| compound | space group | case | theory | remark | result |
|---|---|---|---|---|---|
| Al2CrMnO8Zn | Amm2, orthorhombic | - | ML-r²SCAN+U+rVV10 | - | modulus of elasticity in shear 87 GPa |
| cadmium oxide | P6_3mc, hexagonal | Li_Cd | an ML model of the study of a defect (r²SCAN, against HSE06's band edges, with one trapped carrier's self-interaction removed) | further charges may be stable | defect formation energy at mid-gap under the most favorable growth conditions 1.44 eV |
| CoTa4 | I4/mmm, tetragonal | (114) face | ML-RPBE | - | E_ads of CO (RPBE) -2.37 eV |
| hafnium oxide | P2_1/c, monoclinic | Cu_i, at the allowed chemical potentials that minimize its formation energy | ML-r²SCAN with HSE06 band edges | further charges may be stable | formation energy ΔE_f with the Fermi level at the center of the bandgap 2.82 eV |
| Nb (110)–1L Bi2Te3 interface | - | - | ML-r²SCAN+rVV10 with HSE06 band edges | this method failed a lab check | n-type Schottky barrier -0.62 eV |
| AuCo | P4/mmm, tetragonal | (115) face | ML-r²SCAN | - | E_surf 1.28 J m-2 |
| Hf2Cr2C3 | C2/m | - | ML-r²SCAN | - | plasma energy 2.57 eV |
| zinc metastannate | R3c, rhombohedral | Li_Zn | ML-DD-RSH-CAM | further charges may be stable | (0/1−) defect level above the top of the valence band 1.71 eV |